Machine-learning estimates for real and hypothetical materials (not simulated directly):

Q: What does ML-r2SCAN on a learned potential's paths give for migration of the Cu vacancy in MoCuO4 [No. 86] (ion charge: 2, path: the easiest)?
A: The migration energy ΔEm is 1.39 eV.